* Sr2Ag4AlTi3 (P4mm): ML-r2SCAN interband ε2 (1 eV) 32.9
* Co2Al4Sc5 (Pbam, No. 55): ML-r2SCAN cohesive energy 4.44 eV/atom
* Ni2SrS4 (P2_1/m, No. 11): ML-r2SCAN shifted to the HSE06 gap birefringence at 589 nm 0.71
* InAu2La3 (P4/mmm, No. 123): ML-r2SCAN least unscreened plasma energy over polarisations 3.78 eV
* Zn5AuSc (P4/mmm, No. 123): ML-r2SCAN interband ε2 (1 eV) 33.7
* Ga2LiF6 (P4_2/mnm, No. 136): ML-r2SCAN hydrostatic bulk modulus 94 GPa
* PdIr4TiS12 (P3m1, No. 156): ML-r2SCAN+rVV10 states at Fermi level 0.381 per eV per atom
* In3RhMgBi (Pmma, No. 51): ML-r2SCAN resistivity times mean free path along worst axis 35.1 ×10⁻¹⁶ Ω m²
* Pt20AgCu3Zn8 (R-3, No. 148): ML-r2SCAN sunlight absorbed by an opaque piece 31.7 %
* Pt7Ni2In7AlSc7 (Cmc2_1, No. 36): ML-r2SCAN elastic constant (C66) 53.1 GPa
* Ni7Be3Se2 (P6_3/mmc, No. 194): ML-r2SCAN reflectance (450 nm) 50.2 %
* NbMnF5 (C2/c, No. 15): ML-r2SCAN+U estimated least direct gap slope with log volume 0.38 eV
* Tl2IBrO6 (Pbca, No. 61): ML-r2SCAN+SOC conduction spin splitting coefficient α 0.0000 eV Å
* Ga2OSe2 (R-3m, No. 166): ML-r2SCAN density 4.95 g/cm³
* Zn3Sr3Si (C2/m, No. 12): ML-r2SCAN interband ε2 (2 eV) 12.5
* Mg2Ge2As3N (C2, No. 5): ML-r2SCAN size of hydrostatic d 0.73 pC/N